Estimates, from a fitted model

For each compound: ML-estimated band gap [eV]; ML-estimated atomic volume [Å³]; ML-estimated relative permittivity; ML-estimated formation energy [eV/atom]; ML-estimated thermal conductivity [W/(m K)]
Cs2GeCu1.8Ag0.2S4: 2.6 25.8 8.3 -0.87 0.71
Cr2 F4 Mg4 O6 Pb1: 3.1 11.20 11.8 -2.90 2.81
Pr1 Rb1 S3 Zn1: 3.1 26.7 11.3 -1.75 1.14
Fd-3m Yb2EuTaO7: 3.8 13.00 23.8 -3.55 2.50
Cs1 S3 Te1 Y1: 2.1 29.1 11.4 -1.40 1.03
Cs2 P2 S12 Sn3: 2.8 27.8 10.4 -0.69 0.78
Cu4 Ge3 Na4 Se10: 1.6 23.5 12.2 -0.61 0.80
Pna21 Mn0.4Zn0.6SiN2: 3.8 10.85 10.2 -1.01 10.5